Calculated results with some random noise added

With approximate HSE06, we obtain for strontium at a hafnium site next to zirconium substituting for hafnium in o-HfO2 in Pca21 (remark: the host may rearrange around Sr_Hf–Zr_Hf(+2); the host may rearrange around Sr_Hf–Zr_Hf(+1)) a distance of the +2/+1 level below the conduction band of 5.11 eV.

Calculations on the S_C-Ti_Si pair in 4H-SiC in P63mc with approximate HSE06 yield a binding energy of the complex formed via S_C(+2) + Ti_Si(0) → S_C–Ti_Si(+2) of 1.11 eV.

With approximate HSE06, we obtain for substitutional Be on the Ga site adjacent to the Be-on-Ga substitution in β-Ga2O3 (remark: the host may rearrange around Be_Ga–Be_Ga(+2)) a binding energy at E_F = the host's own trapped hole's level of 0.45 eV.

With approximate HSE06, we obtain for the Ge_Ga-F_i pair in wurtzite GaN (remark: F_i can rearrange into a lower defect) a binding energy in the neutral charge state of 2.96 eV.

With approximate HSE06, we obtain for a B vacancy next to a missing N atom in h-BN in P63/mmc (remark: the host may rearrange around v_B–v_N(-2); v_B can rearrange into a lower defect) a pair binding energy at total charge -2 of 5.67 eV.

With approximate r2SCAN, we obtain for the +2 state of Mg(i) in α-Al2O3 a kinetic barrier to long-range diffusion (in all three dimensions) of 2.76 eV.

With approximate HSE06, we obtain for W on interstitial sites with charge 0 in BAs in F-43m (zinc-blende) (remark: In r2SCAN the search met a form with two or more host atoms on other elements' sites, 2.8 eV under the path's top) a diffusion barrier (in all three dimensions) of 3.58 eV.

With approximate r2SCAN, we obtain for hydrogen migration by the interstitial mechanism in GaSb in F-43m (zinc-blende, charge -1) an energy barrier for diffusion (excluding formation) (in all three dimensions) of 0.23 eV.

With approximate r2SCAN, we obtain for Br migration by the interstitial mechanism in WSe2 in P63/mmc (bulk 2H, charge +1) a migration barrier (within the (0 0 1) plane) of 0.16 eV.

With approximate HSE06, we obtain for N on O's site next to Zr on La's site in hexagonal La2O3 in P-3m1 (remark: the host may rearrange around N_O–Zr_La(+5); N_O–Zr_La(+5) may not be converged) a +5/+3 level relative to the VBM of 1.07 eV.

Calculations on Mo at a site normally held by W and a single W vacancy side by side in bulk 2H-WS2 with approximate HSE06 yield an equilibrium binding energy at mid-gap of 0.1 eV.

Calculations on the O monovacancy and P on the Si sublattice side by side in zircon-type ZrSiO4 with approximate HSE06 yield a charge-neutral pair binding energy of 1.57 eV.

Calculations on the interstitial Cr atom in the +3 charge state in ZrO2 in P21/c (monoclinic, unpaired electrons: 3) with approximate r2SCAN yield an energy barrier for diffusion (excluding formation) (along [1 0 1]) of 2.34 eV.

Calculations on the 1NN complex of the Hf monovacancy with the O vacancy in Hf0.5Zr0.5O2 in hafnia's polar orthorhombic form, with Hf and Zr in alternate (001) planes with approximate HSE06 (remark: v_Hf can rearrange into a lower defect) yield a binding energy of the complex formed via v_Hf(-4) + v_O(+1) → v_Hf–v_O(-3) of 1.68 eV.

With approximate HSE06, we obtain for Al substituting for Ti in rutile TiO2 (remark: sensitive to the host's soft mode) a transition level for +1/0 relative to the VBM of 0.36 eV.

With approximate HSE06, we obtain for a complex of C replacing a N atom and Zr in place of one Al atom in wurtzite AlN in P63mc (remark: C_N–Zr_Al(+4) may not be converged) a pair binding energy at total charge +4 of -0.65 eV.

Calculations on a single Sn atom replacing Ge and an extra H atom between lattice sites on neighbouring sites in germanium with approximate HSE06 yield a binding energy of the complex formed via Sn_Ge(0) + H_i(+1) → Sn_Ge–H_i(+1) of -0.19 eV.

With approximate HSE06, we obtain for Si occupying one C site paired with a single C interstitial at nearest-neighbour distance in diamond a +1/0 level relative to the VBM of 0.54 eV.

With approximate HSE06, we obtain for a nearest-neighbor pair of an extra, interstitial H atom and N substituting for As in zinc-blende GaAs (remark: the host may rearrange around N_As–H_i(-1)) a reaction energy gain for N_As(0) + H_i(-1) → N_As–H_i(-1) of 1.29 eV.

With approximate HSE06, we obtain for the Ag_Zn-Li_Zn pair in zincite (ZnO) (remark: a level of Li_Zn(0) may be missing; Li_Zn probably holds its hole too weakly here) a neutral binding energy of 0.58 eV.

With approximate HSE06, we obtain for the nearest-neighbour configuration of a single O vacancy and a single Na atom replacing Mg in rock-salt MgO a binding energy (positive if they attract) (between neutral defects) of 4.15 eV.

With approximate HSE06, we obtain for the W_In substitutional defect as a nearest neighbour of the H_i defect in InGaZnO4 in P2/m (an ordered alloy) (remark: W_In–H_i(+4) may not be converged) a transition level above valence band (+4/+3) of 1.73 eV.

With approximate r2SCAN, we obtain for diffusing Sb interstitials in the +5 charge state in GeO2 in P42/mnm (rutile) an energy barrier for diffusion (excluding formation) (along [0 1 0]) of 2.56 eV.

Calculations on the V_Ca-H_i complex in fluorite CaF2 with approximate HSE06 (remark: v_Ca–H_i(-3) may not be converged) yield a binding energy (positive if they attract) (v_Ca(-2) + H_i(-1) → v_Ca–H_i(-3)) of -0.97 eV.

Calculations on the first-neighbour pair formed by the Si vacancy and a vacancy left by a missing Si atom in diamond cubic Si with approximate HSE06 yield a binding energy (attraction positive) for v_Si(0) + v_Si(0) → v_Si–v_Si(0) of 2.48 eV.